Machine-learning estimates for materials that may not exist (not first-principles results):

When tetragonal Ba1 Cu2 F11 in I4/mcm is calculated with ML-HSE06, the estimated lowest direct bandgap is 2.02 eV.
When Bi2Fe5Sn17Se48 in P1 is calculated with ML-r2SCANh, the estimated lowest direct bandgap is 0.98 eV.
When P8H22S8NiO10 in P-1 is calculated with ML-r2SCAN+rVV10, the estimated lowest direct bandgap is 1.96 eV.
When monoclinic Bi1 Ga1 S2 Se1 in Cc is calculated with ML-HSE06, the estimated lowest direct bandgap is 2.28 eV.
When triclinic Ca1 O10 Si2 Sn1 Zn1 in P1̄ is calculated with ML-r2SCAN, the estimated lowest direct bandgap is 3.35 eV.
When orthorhombic Co1 Ge2 O4 in Imma is calculated with ML-HSE06, the estimated lowest direct bandgap is 2.06 eV.
We ran ML-HSE06 on Li2Si2O5 in Cm and found that its estimated lowest direct bandgap is 7.11 eV.
We ran ML-HSE06 on Na3Ac8Y4Ag9Te24 in F-43m and found that its estimated lowest direct bandgap is 1.88 eV.
When monoclinic Ge1 O6 P1 Y1 in P2₁/m is calculated with ML-r2SCAN, the estimated lowest direct bandgap is 4.88 eV.
We ran ML-HSE06 on trigonal Cs1 F5 Fr1 Tl1 in P321 and found that its estimated lowest direct bandgap is 5.22 eV.
We ran ML-r2SCAN on monoclinic Na3 O6 P1 Sr2 in C2/m and found that its estimated lowest direct bandgap is 3.57 eV.
We ran ML-r2SCAN on orthorhombic Ca1 O8 Sb2 Ti1 in Cmm2 and found that its estimated lowest direct bandgap is 2.19 eV.
When trigonal Dy1 O1 Si3 in P3̄m1 is calculated with ML-HSE06 (remark: 4f levels left out), the estimated lowest direct bandgap is 1.72 eV.
When triclinic Ag6 Ca1 F19 O6 Zr2 in P1̄ is calculated with ML-r2SCAN, the estimated lowest direct bandgap is 0.41 eV.
When rhombohedral Co1 F6 Ge2 in R3 is calculated with ML-r2SCAN+U, the estimated lowest direct bandgap is 4.12 eV.
When triclinic Ca1 Cs2 O7 V2 in P1̄ is calculated with ML-r2SCAN, the estimated lowest direct bandgap is 3.88 eV.
When MoV2O8 in Pnma is calculated with ML-HSE06, the estimated lowest direct bandgap is 2.81 eV.
When triclinic C₁₆H₃₆I₈N₄Se₄Pb₃ in P1̄ is calculated with ML-r2SCAN+rVV10, the estimated lowest direct bandgap is 2.60 eV.
When monoclinic O6 Pt1 Ta1 Zr1 in C2 is calculated with ML-HSE06+D3, the estimated lowest direct bandgap is 2.27 eV.
We ran ML-r2SCAN+rVV10 on triclinic F6 Sb1 Te2 in P1̄ and found that its estimated lowest direct bandgap is 0.81 eV.
When monoclinic C₈H₅FeNO₂Se in P2₁/m is calculated with ML-HSE06, the estimated lowest direct bandgap is 3.98 eV.
We ran ML-r2SCAN on orthorhombic Mn1 O1 Ra1 S1 in Cmcm and found that its estimated lowest direct bandgap is 2.15 eV.
We ran ML-r2SCAN+rVV10 on ZnCuH18N6O10F28 in P1 and found that its estimated lowest direct bandgap is 1.48 eV.
We ran ML-r2SCAN on monoclinic Ca2 O6 Rb2 W1 in C2/m and found that its estimated lowest direct bandgap is 3.81 eV.